Surrogate-model predictions

Task: estimate the ML-HSE06 result for a nearest-neighbor pair of a Zn atom occupying a Ga site and Sc substituting for Ga in β-Ga2O3.
Answer: binding energy in the neutral charge state 0.06 eV